ML estimates for possibly hypothetical materials.

ML-r²SCAN0 run on cubic ordered Mg0.75Cd0.25Te (P-43m) finished: heat of formation = -1.00 eV/atom
ML-r²SCAN+U+rVV10 run on K2PbF6 (P-3m1), (0001) surface finished: ionization energy = 8.96 eV